* SrLa2Au3 (Cmmm, No. 65): ML-r2SCAN meta-GGA D(EF) 0.71 per eV per atom
* Co5NbTe12 (R-3m): ML-r²SCAN+rVV10 D(EF) 0.48 per eV per atom
* LiZn (I4_1/amd, No. 141): ML-r2SCAN meta-GGA D(EF) 0.28 per eV per atom
* Ti3Si5Pt2Rh10 (P-1, No. 2): ML-r2SCAN meta-GGA D(EF) 0.42 per eV per atom
* TiMnPdGe2 (I-4m2): ML-r2SCAN meta-GGA D(EF) 0.49 per eV per atom
* ErYGa2 (Cmcm, No. 63): ML-r2SCAN meta-GGA D(EF) 0.52 per eV per atom
* Zr2Nb3Fe4CoRh3 (P1): ML-r2SCAN meta-GGA D(EF) 0.71 per eV per atom
* NaSc6CrHg8Au2 (P-62m, No. 189): ML-r2SCAN meta-GGA D(EF) 0.52 per eV per atom